Neither calculated nor measured, every value below is a machine-learned model's estimate of what the named method would find. Some random noise has been added.

Surrogate r²SCAN predicts the solute segregation energy (energy with the dopant at its preferred interface site less that with it in the semiconductor) for one S atom in an interstitial position at the boundary between Si(111) and a film of Ir2Si (remark: an idealized interface) to be about -2.1 eV.
System: Be at a site normally held by Ge at the interface of CaSi on Ge(110) (remark: an idealized interface); functional: surrogate r²SCAN; interface segregation energy (lowest-energy interface site minus semiconductor bulk site): about -0.61 eV.
With the surrogate HSE functional, the Eb (> 0 is attractive) for neutral defects for the H_C–W_C complex in C (Fd-3m, No. 227) works out to 7.07 eV.
Estimated dopant segregation energy for one Bi atom in place of a host Ge atom at the boundary between Ge(111) and a film of Au (fcc) (remark: an idealized interface) (surrogate r²SCAN): -1.1 eV.
Within surrogate HSE, the pairing energy (isolated neutral defects minus neutral pair, positive if bound) for the nearest-neighbour pair of Zn substituting for Mo and an extra Al atom on the monolayer in MoS2 monolayer comes to about 3.6 eV.
The surrogate HSE result for the pair binding energy (energy of the isolated neutral defects minus that of the neutral pair) of one Fe atom in place of a host W atom with the C-on-W substitution as its nearest neighbour in WSe2 monolayer is 1.30 eV.
Surrogate HSE predicts the E$_{b}$ (neutral pair from neutral constituents, isolated defects minus complex) for the Sc-Br pair (Sc$_\text{Si}$–Br$_\text{Ge}$) in zinc blende SiGe (ordered alloy structure) to be about 3.40 eV.
For an interface between Ga and Si(110) containing an interstitial C atom (remark: an idealized interface), the best-site segregation energy (interface minus semiconductor interior) expected from surrogate r²SCAN is about -1.9 eV.
Within the surrogate r2SCAN+rVV10 approximation, the relaxed separation work for the TiN(001)/HfSi(111) boundary decorated with Cl at a dose of 3.1e14 cm^-2 (remark: this method has passed no lab check, and failed one on pairs that react) takes the value 0.6 J/m^2.
Result for an interface between In (body-centred tetragonal) and SiGe(001) containing the Zn_i defect (remark: an idealized interface), surrogate r²SCAN level, minimum segregation energy (interface minus semiconductor interior, at the most favourable site): about -1.84 eV.
In the case of the Sc(0001)/MgAl2O4(001) junction incorporating Cl at 0.40 monolayer coverage (remark: this method failed a lab check: a work of adhesion's change between two substrates), the relaxed work of separation from surrogate r2SCAN+rVV10 is 0.5 J/m^2.
Here the binding energy (neutral pair from neutral constituents, > 0 is attractive) for Ti on B's site next to W on B's site in cubic BAs (F-43m) is given by surrogate HSE as 0.0 eV.
For a system consisting of the Ca(111)/TaN-terminated Ta2N(-12-11) interface with 1.12 ML of B (remark: this method has passed no lab check, and failed one on pairs that react), the surrogate r2SCAN+rVV10 relaxed film-substrate work of separation is 3.04 J/m^2.
In the surrogate r2SCAN+rVV10 description of the In(101)-on-Mo2C(111) interface carrying 3.1 atoms/nm² of H (remark: this method has passed no lab check, and failed one on pairs that react), the work of separation after relaxation is 1.9 J/m^2.
At the surrogate r²SCAN level, the impurity-modified work of separation for B-terminated Mo2B(001) covered first with P impurities at 1.3e15 cm⁻² and then with W(110) (remark: not checked against measurements) is about 1.5 J/m^2.
Question: For Pb(001)/YF3(001) with an amount of Cr equivalent to 1.10 ML between film and substrate (remark: this method failed a lab check: a work of adhesion's change between two substrates), what is the relaxed separation energy per unit area in surrogate r2SCAN+rVV10? Answer: 0.8 J/m^2.
For the Zr–H complex (Zr_Zn–Hᵢ) in zinc-blende ZnSe (F4̄3m), we find the surrogate HSE binding energy of the complex (energy released on pairing) for neutral pair from neutral constituents to be 2.2 eV.
